crystal & symmetry & case & theory & remark & defect formation energy E_f (EF at midgap, most favorable chemical potentials) [eV] \\
\hline
monoclinic tetraboron carbide (B4C) & Cm & interstitial Co & an ML model of the study of a defect (r2SCAN, against HSE06's band edges) & further charges may be stable & 3.7 \\